Approximate values from a learned model for known or invented materials (not calculations)

triclinic Li2W2S7 (space group P-1), Ta_W, under the most favorable growth conditions for the defect | ML-r2SCAN with HSE06 band edges (remark: further charges may be stable) | formation energy with the Fermi level at midgap: 0.29 eV
monoclinic Sn4GeS6 (space group Cc) | ML-DFT-r2SCAN | r2SCAN electronic dielectric constant: 8.4
K3Se2SCl3O9 (space group R-3c), O vacancy | ML-DFT-HSE06 (remark: further charges may be stable) | E(+1/0) - E_VBM: 1.45 eV
orthorhombic nickel tantalate (space group Imm2), (100)-oriented surface, from the bulk band edges | ML-DFT-r2SCAN | ionization potential: 7.38 eV
crystalline Zr3TaN4 in contact with Al2O3, with 7 interfacial O atoms per nm² | ML-DFT-r2SCAN (remark: a learned potential made the glass; this method failed a lab check) | effective work function (EWF): 4.71 eV
trigonal SrMnWO6 (space group P-31c) | ML-r2SCAN+U and HSE06 | ε(0): 16.1
rhombohedral MoPtSb3 (space group R-3), (0001)-oriented surface | ML-DFT-r2SCAN | vacuum work function: 4.51 eV
1L BiOI contacted by AuAl2(111) | ML-r2SCAN+rVV10 | unrelaxed work of separation W_sep: 0.34 J/m²